A fitted model's guesses for possibly hypothetical materials (not calculations):

crystal, symmetry, case, method, remark, defect formation energy of the +2 charge state for E_F at the valence band edge [eV]
NaMgP3O9, P-6c2, "C on O's site, in the growth that favours it most", ML-r2SCAN with HSE06 band edges, further charges may be stable, 1.25